Estimated by a model fitted to DFT

| Formula | Space group | System | Functional | Remark | Result |
|---|---|---|---|---|---|
| zinc-blende InP | F-43m | As on In's site next to Hf on In's site | ML-estimated hybrid DFT (HSE06) | shallow levels aren't counted | transition level below conduction band (+2/+1) 0.86 eV |
| zinc blende AlAs | - | Ta-on-Al substitution neighboring a C-on-As substitution | ML-estimated hybrid DFT (HSE06) | shallow levels aren't counted | transition level below conduction band (0/-1) 0.33 eV |
| monoclinic ZrO2 | #14 | Y-on-Zr substitution neighboring a P-on-Zr substitution | ML-predicted hybrid DFT (HSE06) | shallow levels aren't counted | transition level below conduction band (+1/0) 4.54 eV |
| β-SiC | - | interstitial Be atom neighboring a Sn-on-C substitution | estimated hybrid DFT (HSE06) | shallow levels aren't counted | transition level below conduction band (+2/0) 0.11 eV |